Within ML-r²SCAN+rVV10 with HSE06 band edges, P4/nmm LaOCl(001) on Fm-3m CdF2(110) is found to have a valence band step from CdF$_{2}$ to LaOCl of 1.05 eV. Within ML-r²SCAN+rVV10 with HSE06 band edges, Pmc21 AlGaN2(100) [wurtzite (11-20)] on F-43m SrSe(110) is found to have a valence band step from SrSe to AlGaN$_{2}$ of -0.60 eV. Ho$_{2}$O$_{3}$(110) [Ia$\bar{3}$] on top of LaAlO$_{3}$(110) [Pm$\bar{3}$m] was studied in ML-r²SCAN+rVV10 with HSE06 band edges (remark: 4f levels left out), where its valence band step from LaAlO$_{3}$ to Ho$_{2}$O$_{3}$ equals 0.08 eV. Within ML-r²SCAN+rVV10 with HSE06 band edges, YTaO$_{4}$(001) [P2/c] on top of SiO$_{2}$(10$\bar{1}$1) [P3$_{2}$21], coincidence cell 2 is found to have a valence band step from SiO$_{2}$ to YTaO$_{4}$ of 0.78 eV. Na$_{2}$S(111) [Fm$\bar{3}$m] on top of BAs(110) [F$\bar{4}$3m] was studied in ML-r²SCAN+rVV10 with HSE06 band edges, where its valence band step from BAs to Na$_{2}$S equals 0.01 eV. Within ML-r²SCAN+rVV10 with HSE06 band edges, KAs(001) [P2$_{1}$2$_{1}$2$_{1}$] on top of SrAu$_{2}$O$_{4}$(100) [I4$_{1}$/a] is found to have a valence band step from SrAu$_{2}$O$_{4}$ to KAs of 1.67 eV. Within ML-r²SCAN+rVV10 with HSE06 band edges, KI(110) [Fm$\bar{3}$m] on top of GeO$_{2}$(10$\bar{1}$1) [P3$_{1}$21] is found to have a valence band step from GeO$_{2}$ to KI of 2.45 eV. RuAs$_{2}$(010) [Pnnm] on top of LaFeO$_{3}$(100) [Pnma] was studied in ML-r²SCAN+rVV10 with HSE06 band edges, where its valence band step from LaFeO$_{3}$ to RuAs$_{2}$ equals 1.55 eV.